Estimates, from a fitted model

compound | ML-estimated Debye temperature [kelvin]
Er3Pt: 157
Gd2Cr4Al2.99Ga0.01C3: 459
Ta0.9Nb0.1: 252
Hf0.98Zr0.02N0.97O0.01: 431
Ag0.94Cu0.06Pd1.25Bi: 171
Fe$_2$GeC: 434
NaBeN (P6$_3$mc, No. 186): 682
Sn$_2$Ir$_5$Si: 247
ScCdSb: 256
LiIn$_{0.94}$Sn$_{0.06}$: 236
YNiAsH: 360
LaGaPd2: 215
W$_{0.92}$Ti$_{0.08}$Se$_2$: 225
Sr$_2$Dy$_3$(SiSn)$_2$: 266
Dy$_{0.9}$Sc$_{0.1}$: 180
Sc5Ge4: 385